{"formula": "tetragonal K2HgSe2", "sg": "No. 139", "xc": "ML-r²SCAN and HSE06", "ε_s": 6.19}